Predictions of a model fitted to DFT for known or invented materials (not calculations):

Calculations on tetragonal Rh$_{6}$ZnSn$_{2}$ (P4$_{2}$/mnm, #136) with ML-r2SCAN meta-GGA yield a formation energy from the elements of -0.3 eV per atom. With ML-r2SCAN meta-GGA, we obtain for the erbium nickel phosphide ErNi2P2 (I4/mmm) a bulk resistivity at room temperature of 17 μΩ·cm. With ML-r²SCAN+rVV10 with HSE06 band edges, we obtain for Fm-3m SrS(100) on Cmce Bi2TeO6(010) a ΔE$_{v}$ (SrS relative to Bi$_{2}$TeO$_{6}$) of 1.0 eV. With ML-HSE06 hybrid DFT, we obtain for Ca3Cu2O5 (Immm) a predicted bandgap energy of 3.0 eV. Calculations on tetragonal RbCuS$_{2}$ (I-42d, #122) with ML-r²SCAN+rVV10 yield a predicted bandgap energy of 0.0 eV. With ML-r²SCAN+rVV10 with HSE06 band edges, we obtain for ML SnO in contact with Re(0001) (remark: this method failed a lab check) an E$_{c}$ − E$_{F}$ at the interface of 1.6 eV. Calculations on a (103)-oriented surface of tetragonal Ba$_{4}$U$_{3}$O$_{10}$ (P-4, #81) (from the bulk band edges) with ML-r2SCAN meta-GGA yield a valence band maximum below the vacuum level of 2.4 eV. With ML-r²SCAN+rVV10, we obtain for the MoO$_{2}$(−101)–Al(001) interface (remark: this method failed a lab check) an interfacial cleavage energy of 2.0 J m⁻². With ML-r²SCAN with HSE06 band edges, we obtain for a La dopant on an Al site in B1 AlN (growth conditions most conducive to defect formation) (remark: further charges may be stable) a formation energy with the Fermi level at midgap of 5.7 eV. Calculations on an interstitial H atom in monoclinic AgAsS$_{2}$ (P2$_{1}$, #4) with an ML model of the study of a defect (r²SCAN, against HSE06's band edges) (remark: further charges may be stable) yield a defect formation energy E$_{f}$ (E$_{F}$ at midgap, most favorable chemical potentials) of 1.3 eV. With ML-r2SCAN meta-GGA, we obtain for a (110)-oriented surface of cubic PdGa (Pm-3m, #221) a F adsorption energy (r2SCAN) of -0.4 eV. With ML-r²SCAN on a learned potential's paths, we obtain for Mn migration by the vacancy mechanism in Mn5Mg4 (I4/m) (path: the easiest) a migration barrier of 0.7 eV.